Estimates, from a fitted model

# ML-estimated band gap [electron-volts]; ML-estimated static dielectric constant
KSrFeO$_3$: 2.40 13
CsHSe (I4/m): 3.67 7.3
Cs$_3$As$_2$I$_6$Cl$_3$: 2.16 13
SrLi$_2$SnSe$_2$S$_2$: 2.61 11
YV$_{0.99}$P$_{0.01}$O$_4$: 3.78 10
Mo0.52W0.48S2: 2.01 12
Lu$_{0.42}$Er$_{0.58}$VO$_4$: 3.65 11
Si$_{0.5814}$Ge$_{0.3876}$Ga$_{0.026}$Mo$_{0.005}$O$_2$: 5.30 5.5
Y3Al4V3Cd3O21: 3.25 11
Hf0.2Ti0.8Se2: 0.09 67
K4PdI6: 1.51 6.1
ZnYb2Se4: 1.82 13
RbBa$_{0.08}$CaC$_{0.92}$O$_3$F: 6.68 10
SbCl$_{2.91}$Br$_{0.09}$: 3.83 15
GaSbS$_4$: 2.53 11
K$_3$Cd$_2$In$_3$S$_8$: 2.84 9
PBrO: 4.01 6.6
K$_2$Al$_2$Ti$_3$O$_{10}$: 3.68 18
Ni$_3$Au$_2$Cl$_2$O$_5$: 1.75 7.0
Li2In2SnSe6 (Cc): 2.05 10
Ba$_{0.2}$Ca$_{0.8}$Te: 3.34 11
Ge0.98Si0.02: 0.74 16
Cu$_2$MnSiTe$_4$: 1.36 12
Tl$_4$Sn$_5$Se$_{12}$ (P$\bar{1}$): 1.27 28